Machine-learning estimates, not calculations

When CrB (111)/Al (100) is calculated with estimated r2SCAN+rVV10, the interface separation energy is 3.07 J/m^2. When FeAs2 (010)/tetragonal ZrO2 (001) is calculated with estimated r2SCAN+rVV10, the interface separation energy is 0.77 J/m^2. We ran estimated r2SCAN+rVV10 on Pa (110)/ErMg (100) and found that its interface separation energy is 2.63 J/m^2. We ran estimated r2SCAN+rVV10 on RbTbSe2 (10-14)/GaSb (110) and found that its interface separation energy is 0.39 J/m^2. We ran estimated r2SCAN+rVV10 on Nb6C5 (11-1)/La2Si2O7 (001) (remark: this method failed a lab check: work of separation) and found that its interface separation energy is 1.51 J/m^2. When ErAuSn (110)/TlCl (110) is calculated with estimated r2SCAN+rVV10, the interface separation energy is 1.19 J/m^2. When Ti5Al2C3 (0001)/InSb (111)A is calculated with estimated r2SCAN+rVV10 (remark: this method failed a lab check: work of separation), the interface separation energy is 2.91 J/m^2. We ran estimated r2SCAN+rVV10 on CoGa3 (111)/Sb2Te3 (0001) (remark: this method failed a lab check: work of separation) and found that its interface separation energy is 0.72 J/m^2. We ran estimated r2SCAN+rVV10 on Re (0001) on a NaCl (001) substrate (remark: this method failed a lab check: a work of adhesion's change between two substrates) and found that its work of interfacial separation per unit area is 0.37 J/m^2. When Ba(110) on LaInO3(100) (orthorhombic perovskite structure) is calculated with estimated r2SCAN+rVV10 (remark: this method failed a lab check: a work of adhesion's change between two substrates), the work of interfacial separation per unit area is 1.84 J/m^2. We ran estimated r2SCAN+rVV10 on P41212 Ti5Si4(001) on P4/mmm K2PdCl4(001) (remark: this method failed a lab check: work of separation) and found that its interface separation energy is 1.96 J/m^2. We ran estimated r2SCAN+rVV10 on NiAl (110) on a LiCl (001) substrate (remark: this method failed a lab check: a work of adhesion's change between two substrates) and found that its work of interfacial separation per unit area is 0.27 J/m^2. We ran estimated r2SCAN+rVV10 on ScNi2 (111)/TiSi2 (001) [Cmcm] and found that its interface separation energy is 3.93 J/m^2. We ran estimated r2SCAN+rVV10 on TiAlN2 (110) [rock salt (100)]/Au (100) and found that its interface separation energy is 1.9 J/m^2. When La (001) on a MgGa2O4 (001) substrate is calculated with estimated r2SCAN+rVV10 (remark: this method failed a lab check: a work of adhesion's change between two substrates), the work of interfacial separation per unit area is 1.53 J/m^2. When FeRh (110)/CuAlS2 (110) is calculated with estimated r2SCAN+rVV10 (remark: this method failed a lab check: work of separation), the interface separation energy is 1.76 J/m^2. We ran estimated r2SCAN+rVV10 on LiBr (100)/ZnSnF6 (01-12) and found that its interface separation energy is 0.37 J/m^2. When Cmmm BiTi8O7(010) on Fm-3m LaP(100) is calculated with estimated r2SCAN+rVV10 (remark: this method failed a lab check: work of separation), the interface separation energy is 1.01 J/m^2. When P31c Si3N4(10-10) on P63/mmc LiO(11-20) is calculated with estimated r2SCAN+rVV10, the interface separation energy is 3.28 J/m^2. When P21/m TaSe3(10-1) on F-43m GaN(111)B is calculated with estimated r2SCAN+rVV10 (remark: this method failed a lab check: work of separation), the interface separation energy is 0.5 J/m^2. When P63/mmc Hf3Al3C5(0001) on R-3 MgTiO3(0001) is calculated with estimated r2SCAN+rVV10 (remark: this method failed a lab check: work of separation), the interface separation energy is 2.19 J/m^2. We ran estimated r2SCAN+rVV10 on Pb (001) on a SnO2-terminated BaSnO3 (001) substrate (remark: this method failed a lab check: a work of adhesion's change between two substrates) and found that its work of interfacial separation per unit area is 0.98 J/m^2. When ScGe2 (021)/TaSb2 (001) is calculated with estimated r2SCAN+rVV10, the interface separation energy is 2.41 J/m^2. We ran estimated r2SCAN+rVV10 on TaB (010)/Sc2S3 (001) (remark: this method failed a lab check: work of separation) and found that its interface separation energy is 2.12 J/m^2.